OK so Hg0.6Ba0.4O has an ML-estimated band gap of 2.3 eV. The standard ML-estimated fundamental band gap of NaLa4AuO8 is 2.91 electronvolts. Likewise, CsSmTiO4 possesses an ML-estimated band gap E_g of 3.87 eV. The ML-estimated band gap E_g of F1 Nd1 Se1 is of order 2.4 electron volts. The ML-estimated forbidden gap of Bi0.25Sb1.75Se3 is generally given as 0.14 eV. H4 I4 N1 Tl1 features an ML-estimated band-gap energy of 0.89 electron-volts.